# ML estimates for possibly hypothetical materials (not calculations)

According to ML-r²SCAN+rVV10, a-C₆₀La₂₁O₁₉ (ρ = 1.798 g/cm³) (remark: a learned potential made the glass) has a formation energy of -1.16 eV atom⁻¹.